MgSn3O7 (space group Cc) by ML-DFT-HSE06 => static dielectric constant κ 11
KNb0.5Ta0.5O3–SrSn0.25Hf0.75O3 heterointerface grown on NdGaO3(001) by an ML model of a dielectric-dependent hybrid+SOC (remark: this method failed a lab check) => valence band lineup (KTa0.5Nb0.5O3 measured from SrHf0.75Sn0.25O3) 0.3 eV
monoclinic AuRhS2(1 1 1) slab (space group P2/c) by ML-RPBE => ΔE_H (RPBE) -0.2 eV
BaMg2Au4Al (space group R-3m), Mg migration by the interstitial mechanism, path: the easiest by ML-r2SCAN on a learned potential's paths => diffusion barrier 0.5 eV
PbHf0.25Zr0.75O3–PbTiO3 heterointerface grown on GdScO3(001) by an ML model of a dielectric-dependent hybrid+SOC (remark: this method failed a lab check) => valence band lineup (PbZr0.75Hf0.25O3 measured from PbTiO3) -0.2 eV
TlSr2ScO5 (space group Ima2) by ML-DFT-r2SCAN => estimated bandgap 1.5 eV
monoclinic RbOs(Se2O4)2·2H2O (space group C2/m) by ML-r2SCAN+U and HSE06 => high-frequency relative permittivity 3.3
Ag2Zn4W4SiO16F6 (space group C2/m) by ML-r2SCANh (remark: without LO-TO splitting) => highest phonon wavenumber at q = 0 (without LO–TO splitting) 1023 1/cm
cubic MgI26N27 (space group F-43m) by ML-DFT-r2SCAN => estimated bandgap 0.0 eV
tetragonal VIrRuS7 (space group I41/a) by ML-DFT-r2SCAN => B0 116 GPa
monoclinic Ba8AgC2 (space group C2/m) by ML-r2SCAN+rVV10 => free-carrier plasma frequency 1.3 eV
AlP0.5As0.5–AlP heterointerface grown on GaAs(001) by ML-HSE06+SOC (remark: this method failed a lab check) => valence band lineup (AlAs0.5P0.5 measured from AlP) 0.2 eV